Learned estimates of DFT results for real and hypothetical materials (not first-principles results).

Crystal	Space group	Method	Result
Rh6TiS7	P21, monoclinic	ML-r2SCAN	sunlight absorbed by an opaque piece 49.6 %
Mg2ZnGa12Ir3Os6O6	C2/m	ML-r2SCAN	estimated band gap with spin-orbit coupling 0.01 eV
Sc2Mn3InGa6Pt12	Amm2	ML-r2SCAN	lowest plasma frequency 2.31 eV
W5GeB18	P-3	ML-r2SCAN	net moment 0.000 μB per atom